Within ML-r2SCAN meta-GGA, NiV2Zn4 (space group Cmcm) is found to have a T_lum (film thickness 10 nm) of 18.5 %.
Within ML-r2SCAN meta-GGA, SrRa6O(AsO4)4 (space group R-3m) is found to have an atomisation energy per atom of 4.91 eV per atom.
Within ML-r2SCAN meta-GGA, rhombohedral CaSiS3O12 (space group R3c) is found to have an ω_max of 1365 cm^-1.
Within ML-r2SCAN+rVV10 shifted to the HSE06 gap, C16H24CaN6O10Se4 (space group P-1) is found to have a n_∞ of 1.84.